Task: estimate the ML model of a learned potential result for amorphous Si44La36Ti12Ta8 oxide.
Answer: mass density ρm 4.53 g/cm3

Q: What does ML-HSE give for an O vacancy defect in Ga₃V₅Al₂O₂₀ (C2/c) (remark: further charges may be stable)?
A: The donor level (+1/0) above Ev is 3.97 eV.